Estimated by a model fitted to DFT

When Mo3B2 (100) with a CoSi (100) overlayer is calculated with ML-estimated r2SCAN+rVV10, the ideal work of separation is 4.31 J/m².
We ran ML-estimated r2SCAN+rVV10 on P4/mbm Mo3B2(100) on P-6m2 WC(11-20) and found that its ideal work of separation is 5.2 J/m².
When WSi2 (101) with a TiN (100) overlayer is calculated with ML-estimated r2SCAN+rVV10, the ideal work of separation is 1.68 J/m².
When Fm-3m NiSi2(110) on P42/mnm SnO2(100) is calculated with ML-estimated r2SCAN+rVV10 (remark: this method failed a lab check: work of separation), the ideal work of separation is 1.72 J/m².
When RbGeI3 (110) with a NaMgAs (101) overlayer is calculated with ML-estimated r2SCAN+rVV10, the ideal work of separation is 0.25 J/m².
We ran ML-estimated r2SCAN+rVV10 on Pm-3m TmAu(110) on P6/mmm ScB2(10-11) and found that its ideal work of separation is 2.52 J/m².
When CuSe2 (010) with a Cu3Au (111) overlayer is calculated with ML-estimated r2SCAN+rVV10, the ideal work of separation is 1.22 J/m².
When Cu2MgSiS4 (010) with a Cu2HgSiS4 (010) overlayer is calculated with ML-estimated r2SCAN+rVV10, the ideal work of separation is 0.77 J/m².
When Ta3B2 (110) with a ZrIr3 (110) overlayer is calculated with ML-estimated r2SCAN+rVV10, the ideal work of separation is 5.81 J/m².
We ran ML-estimated r2SCAN+rVV10 on CuAu3 (110) with a Ni2In3 (01-11) overlayer and found that its ideal work of separation is 2.33 J/m².
When Pm-3m MgPd(110) on R-3m PtTe(0001) is calculated with ML-estimated r2SCAN+rVV10, the ideal work of separation is 1.29 J/m².
When AlInAs2 (100) [zincblende (110)] with an YScO3 (001) overlayer is calculated with ML-estimated r2SCAN+rVV10, the ideal work of separation is 1.99 J/m².
When Tl(0001) on SrSnO3(001) (orthorhombic perovskite structure) is calculated with ML-estimated r2SCAN+rVV10 (remark: this method failed a lab check: a work of adhesion's change between two substrates), the ideal work of separation is 0.89 J/m².
We ran ML-estimated r2SCAN+rVV10 on Pd2Ge (10-10) with a TiAl (101) overlayer and found that its ideal work of separation is 3.49 J/m².
When Ni3Ge (110) with a Mo5Si3 (110) overlayer is calculated with ML-estimated r2SCAN+rVV10, the ideal work of separation is 5.08 J/m².
We ran ML-estimated r2SCAN+rVV10 on Fm-3m YB12(110) on R-3m Ca2PI(10-14) (remark: this method failed a lab check: work of separation) and found that its ideal work of separation is 1.5 J/m².
When P42/mmc PtS(101) on I4/mmm Ba4As2O(001) is calculated with ML-estimated r2SCAN+rVV10, the ideal work of separation is 1.24 J/m².
We ran ML-estimated r2SCAN+rVV10 on RbIO3 (11-20) with an AgI (100) overlayer and found that its ideal work of separation is 0.32 J/m².
We ran ML-estimated r2SCAN+rVV10 on P63/mmc Ru(0001) on I41/amd YSi2(001) and found that its ideal work of separation is 4.2 J/m².
When BaSnO3 (100) with a Be (0001) overlayer is calculated with ML-estimated r2SCAN+rVV10 (remark: this method failed a lab check: work of separation), the ideal work of separation is 1.95 J/m².
When MgSe2 (110) with a CoGa3 (001) overlayer is calculated with ML-estimated r2SCAN+rVV10 (remark: this method failed a lab check: work of separation), the ideal work of separation is 1.79 J/m².
We ran ML-estimated r2SCAN+rVV10 on Pb (111) with a Mg (0001) overlayer and found that its ideal work of separation is 1.12 J/m².
When P4/mcc TaTe4(100) on C2/m TaAs2(20-1) is calculated with ML-estimated r2SCAN+rVV10, the ideal work of separation is 0.64 J/m².
We ran ML-estimated r2SCAN+rVV10 on tetragonal PbTiO3 (100) with a NaScO2 (10-11) overlayer and found that its ideal work of separation is 1.32 J/m².